fwiw the ML-estimated elastic constant C11 of RbCaCl3 is 46.5 GPa
fwiw the ML-estimated thermal conductivity of K6InAg13S11 is 0.00444 W/(cm K)
fwiw the ML-estimated Debye characteristic temperature of TaTe0.12Se1.88 is 190 kelvins
fwiw the ML-estimated bulk modulus of TlP is 53 GPa
fwiw the ML-estimated formation enthalpy of V0.01Nb0.99F5 is -3.17 eV/at.
fwiw the ML-estimated dielectric constant of Pr2MnZnO6 is 26.5
fwiw the ML-estimated band gap of K3Ge2Br7 is 3.03 eV
fwiw the ML-estimated band gap of Sr1.8Ba0.2TmTaO6 is 4.44 eV
fwiw the ML-estimated bulk modulus of Eu2Ge2O7 is 206 GPa
fwiw the ML-estimated bulk modulus of Co0.65Fe0.35 is 169 GPa
fwiw the ML-estimated formation enthalpy of N3Cl is 0.63 eV/at.
fwiw the ML-estimated average atomic volume of HgON6 is 14.87 Å³